# ML estimates (not simulated directly)

Calculations on ordered TlMn$_6$Cd$_2$In$_{0.5}$Al$_{0.5}$Se$_9$ [Pm, monoclinic] with ML-DFT (r2SCAN) yield a compression modulus of 30.9 GPa.
Calculations on a neutral V$_\text{Ca}$ center in Al$_2$Ca$_3$Ge$_2$ [Immm, orthorhombic] (calcium-rich environment) with ML-DFT (r2SCAN) yield a defect formation enthalpy ΔH$_f$ of 2.21 eV.
Calculations on Fe$_{11}$O$_{17}$Rb$_2$ [R$\bar{3}$m, rhombohedral] with ML-DFT (r2SCAN) yield a compression modulus of 142 GPa.
Calculations on a (110) slab of C$_6$MoSc$_5$ [C2/m, monoclinic] with ML-DFT (r2SCAN) yield an E$_{surf}$ of 1.95 J/m².